Machine-learning estimates, not calculations

{"formula": "P6/mmm LaZn5(10-10) on F-43m CdTe(110)", "xc": "ML-r2SCAN+rVV10", "remark": "this method failed a lab check: work of separation", "work per unit area to separate the interface into two free surfaces [J m-2]": 1.3}